At the ML-r2SCAN meta-GGA level, Fe6 Ge2 Sc1 (space group #189) shows an elastic tensor component C12 of 104 GPa.

According to ML-r2SCAN+rVV10, As1 Er1 Se1 (space group #14) has an elastic tensor component C12 of 41 GPa.